According to ML-r2SCAN+rVV10, In2SiS5 in P63/mmc (at 300 K) has a lattice thermal conductivity at a grain size of 100 nm of 1.9 W m⁻¹ K⁻¹.

At the ML-r2SCAN meta-GGA level, Y2(HfN2)3 in R-3c, rhombohedral (T = 300 K) shows a lattice thermal conductivity at a grain size of 100 nm of 4.1 W m⁻¹ K⁻¹.